{"compound": "monoclinic Gd2SnO5", "space_group": "C2/c", "method": "ML-HSE06, on the structure from r²SCAN+U", "ε_inf": 3.83}
{"compound": "rhombohedral CaCoF6", "space_group": "R-3", "method": "ML-r²SCAN+U and HSE06", "ε_inf": 2.43}
{"compound": "CaBeGa2SiSb6", "space_group": "P21/c", "method": "ML-r²SCAN", "electronic part of the relative permittivity at the r²SCAN level": 16.5}
{"compound": "orthorhombic MoO3", "space_group": "Pna21", "method": "ML-r²SCAN", "ε_inf": 5.33}
{"compound": "monoclinic CaFeF5", "space_group": "C2/c", "method": "ML-HSE", "ε_inf": 2.16}
{"compound": "Sr3FeDyO6", "space_group": "I213", "method": "ML-r²SCAN+U and HSE06", "ε_inf": 3.74}
{"compound": "trigonal LiTlCoF6", "space_group": "P312", "method": "ML-r²SCAN", "electronic part of the relative permittivity at the r²SCAN level": 3.07}
{"compound": "rhombohedral Sr3Ta4O12F2", "space_group": "R-3m", "method": "ML-HSE", "ε_inf": 3.87}